| Crystal | Space group | Theory | Electronic part of the relative permittivity (εel) |
|---|---|---|---|
| Ag2MnF5 | P2_1/c, no. 14 | ML-HSE | 2.84 |